Surrogate-model predictions

[ML-estimated HSE06] monoclinic HfO2 in P21/c, substitutional Mn on the Hf site adjacent to the Ti_Hf substitutional defect: binding energy (positive if they attract) (Fermi level at the conduction band's bottom) = -0.82 eV
[ML-estimated HSE06] 4H-SiC in P63mc, gold substituting for carbon paired with antimony substituting for carbon: binding energy (positive if they attract) (Au_C(0) + Sb_C(+1) → Au_C–Sb_C(+1)) = 0.5 eV